Estimated by a model fitted to DFT

ML-predicted r2SCAN+rVV10 gives Pm-3m TmIn3(100) on Fm-3m NaBr(110) (remark: this method failed a lab check: work of separation) an ideal work of separation of 0.5 J m⁻². ML-predicted r2SCAN+rVV10 predicts that Sr(001) on Cu2O(111) (cuprite structure) (remark: this method failed a lab check: a work of adhesion's change between two substrates) has an ideal work of separation of 2.2 J m⁻². ML-predicted r2SCAN+rVV10 gives the Mo₂N (001) [I4₁/amd]/NiAs (10-10) [P6₃/mmc] interface an ideal work of separation of 2.2 J m⁻². ML-predicted r2SCAN+rVV10 gives the TiIr₃ (100) [Pm-3m]/Nb (110) [Im-3m] interface an ideal work of separation of 6 J m⁻².